Machine-learning estimates for known or invented materials (not simulated directly):

Calculations on the (001) surface of Cd2Ti3O8 [C2/m] (from the bulk band edges) with ML-r²SCAN yield an ionization energy of 6.60 eV. Calculations on the (111) surface plane of Pr-Be compound PrBe13 [Fm-3c, No. 226] with ML-r²SCAN yield a work function Φ of 3.91 eV. Calculations on indium tungsten oxide (InWO3) [C2/m, No. 12] with ML-GW (G0W0 from r2SCAN) yield a predicted band gap Eg of 0.74 eV. Calculations on the scandium(III) oxide(111) surface [P21/c, No. 14] (from the bulk band edges) with ML-r²SCAN yield an ionization energy of 6.77 eV.